We used a machine-learned model to estimate what the named method would give for every value below; these are not calculations or measurements. Some random noise has been added.

The value we adopt for the surrogate HSE06 pair stabilization energy (energy saved by combining two neutral defects into a neutral complex) of Br occupying one O site immediately neighbouring interstitial S in Al2O3 (C2/m) is 2.01 eV.
At the surrogate r2SCAN+rVV10 level, the relaxed separation energy per unit area for the TiN(001)/Ti-ended Ti2AlC(0001) (211 MAX structure) boundary decorated with P impurities at 3.1e14 cm⁻² (remark: this method has passed no lab check, and failed one on pairs that react) is 1.04 J/m².
Note on the Ag(001)/Pd2Si(11-21) (Fe2P structure) interface after the addition of S at 1 monolayer coverage (remark: not checked against measurements): relaxed separation work with surrogate r2SCAN is 0.8 J/m2.
The surrogate HSE06 data give the pairwise binding energy for a complex of Cl occupying one O site and the Pd_i defect at nearest-neighbour separation in ZnO (P63mc) (remark: all defects neutral) as 0.4 eV.
According to surrogate r2SCAN, the segregation energy for a single Mn interstitial at the Si(111) face beneath a layer of TiB2 (remark: an idealized interface) equals about -1.9 eV.
For substitutional Re on the Si site immediately neighbouring an extra Zr atom between lattice sites in silicon, we find the surrogate HSE06 pair dissociation energy (energy needed to split the neutral pair into isolated neutral defects) to be 2.00 eV.
For the segregation energy (final minus initial energy as the dopant leaves the semiconductor interior for the best interface site) of one N atom in place of a host Si atom located at the SiGe3(001)/amorphous Dy0.6Hf0.4O1.7 boundary (remark: an idealized interface; a learned potential made the glass), surrogate r2SCAN yields -3.2 eV.
The value we adopt for the surrogate HSE06 defect-pair binding energy of the Ru interstitial and a single Na atom replacing Zr side by side in ZrO2 (remark: all defects neutral) is about 6.5 eV.
The surrogate r2SCAN relaxed work of adhesion for the Ag(111)/ZrO2-ended BaZrO3(001) (cubic perovskite structure) interface with 4.0 atoms/nm² of Cl (remark: not checked against measurements) is 0.4 J/m².
We consider Cu(001) bonded to ZrO2-ended cubic perovskite-type BaZrO3(001) with an amount of B equivalent to 0.92 ML in between (remark: this method failed a lab check: a work of adhesion's change between two substrates), for which the surrogate r2SCAN+rVV10 relaxed interfacial work of separation is 1.5 J/m².
The binding energy (neutral pair relative to its separate neutral parts, positive if bound) obtained with surrogate HSE06 for a complex of F on the Si sublattice and a substitutional Zn atom at nearest-neighbour separation in Si (Fd-3m) is 2.2 eV.
Applied to one Ta atom in an interstitial position immediately neighbouring the P monovacancy in zinc-blende GaP, surrogate HSE06 gives the neutral-pair binding energy (positive when the pair is more stable than its separate neutral parts) as about 3.0 eV.
At the surrogate HSE06 level, the binding energy (energy released when two neutral defects form a neutral pair) for the 1NN complex of a single Sn atom replacing Ti with a vacant Ti site in TiO2 (P42/mnm) is 0.02 eV.
For a single Ba atom replacing Ge and the P-on-Ge substitution on neighbouring sites in SiGe, ordered as zinc blende (the real alloy is random) (remark: all defects neutral), the defect-pair binding energy at the surrogate HSE06 level of theory is 1.4 eV.
Based on surrogate HSE06, the defect binding energy (pair and separate parts all uncharged, positive means bound) for substitutional Mn on the Si site and the P-on-Si substitution in adjacent positions in the SiGe (F-43m) lattice is estimated at about 1.49 eV.
